Estimated by a model fitted to DFT

Crystal	Theory	Work of separation (WoS) [J m-2]
I41/amd SrCu2O2(100) on 4H SiC(11-20)	ML-r2SCAN+rVV10	2.53
Ti4O5(100)/Pt(110)	ML-r2SCAN+rVV10	4.34